{"formula": "Ba3YZnPd2", "sg": "P-62m", "xc": "ML-DFT-r2SCAN", "max. plasma freq. [eV]": 2.48}
{"formula": "NdLa12B6", "sg": "Cmmm", "xc": "ML-DFT-r2SCAN", "max. plasma freq. [eV]": 2.19}
{"formula": "Ti21Zn3Ge2W14", "sg": "P21/m", "xc": "ML-DFT-r2SCAN", "max. plasma freq. [eV]": 2.73}
{"formula": "Sc6PS5", "sg": "C2/m", "xc": "ML-DFT-r2SCAN", "max. plasma freq. [eV]": 4.76}
{"formula": "Ca2Cu3ZnSn4", "sg": "P-4m2", "xc": "ML-DFT-r2SCAN", "max. plasma freq. [eV]": 5.63}
{"formula": "Mg6As2Mn", "sg": "R-3m", "xc": "ML-DFT-r2SCAN", "max. plasma freq. [eV]": 2.55}
{"formula": "CoRh5Ir2", "sg": "I4/mmm", "xc": "ML-DFT-r2SCAN", "max. plasma freq. [eV]": 5.67}
{"formula": "Sn5Se5S2", "sg": "C2/m", "xc": "ML-r2SCAN+rVV10", "max. plasma freq. [eV]": 2.91}